Approximate values: calculated results with some random noise added.

The approximate hybrid DFT (HSE06) number for the metastable transition level (+4/+3) below Ec of a N dopant on an O site in hexagonal La₂O₃ (P-3m1, trigonal) (remark: N_O(+4) may not be converged; N_O(+3) may not be converged) is about 3.73 eV.
The approximate hybrid DFT (HSE06) data give the donor level (+1/0) above Ev for an Y dopant on an Al site in alpha-Al₂O₃ (R-3c, rhombohedral) as 0.37 eV.
Approximate r²SCAN+rVV10 with HSE06 band edges puts the valence-band edge of RbAgO above that of MoS₂ for the RbAgO(100)/rhombohedral MoS₂(0001) interface at -0.2 eV.
The approximate r²SCAN+rVV10 with HSE06 band edges value of the p-type barrier height for the Ru(10-11)/YTaO₄(001) interface (remark: this method failed a lab check: a barrier's change between two metals on one substrate) is about 4.1 eV.
Our approximate hybrid DFT (HSE06) estimate of the binding energy (neutral defects, positive means attraction) for a Zn–O defect pair (Zn_Si–Oᵢ) in Si-I is about 0.4 eV.
The metastable acceptor level (0/-1) above Ev that approximate hybrid DFT (HSE06) assigns to a Mg–H defect pair (Mg_Zr–Hᵢ) in monoclinic ZrO₂ is about 0.73 eV.
With exchange and correlation described by approximate LDA (Quantum ESPRESSO, on a learned potential's structure), the segregation energy per defect for a (10-12) Ru GB with O solute in interstitial void 1 is about -1.79 eV.
For the energy with respect to the main interfacial site when replacing germanium in the first atomic layer of Si₀.₅Ge₀.₅ of Sb in place of Ge or Si at the interface of Si0.5Ge0.5 on Si(110) (1.19×10¹⁴ per cm²) (remark: the alloy is an ordered stand-in), approximate hybrid DFT (HSE06) yields -0.01 eV.
What does approximate dielectric-dependent hybrid + SOC give for the conduction-band edge of LaAl₀.₅Y₀.₅O₃ above that of KTaO₃ of the KTaO₃–LaAl₀.₅Y₀.₅O₃ heterointerface, coherently strained to (001)-oriented SrSnO₃ (remark: this method failed a lab check: barrier for electrons)? 3.10 eV.
Our approximate DFT (r2SCAN) estimate of the band offset shift (Ge − Si) for Pb_Ge or Pb_Si at the Ge/Si(001) interface (1.69×10¹⁴/cm²) is 0.0 eV.
In this work, the acceptor level (0/-1) above Ev for interstitial N next to interstitial N in wurtzite AlN (P63mc) at the approximate DFT (r2SCAN) level is about 2.81 eV.
The unrelaxed work of adhesion obtained with approximate DFT (r2SCAN) for a Ta₃Tl gate on amorphous SiO₂ (remark: a learned potential made the glass) is 0.6 J m-2.
The approximate PBE0 functional places the double acceptor level (-1/-2) above Ev for a C dopant on an O site in monoclinic Ga₂O₃ at 4.4 eV.
If approximate DFT (r2SCAN) is used for Si migration by the vacancy mechanism in GeO2 (P42/mnm, rutile, on Ge's site, paired with a vacancy of Ge, charge -4), the resulting upper bound for the barrier height of long-range 3-D migration is about 2.6 eV.
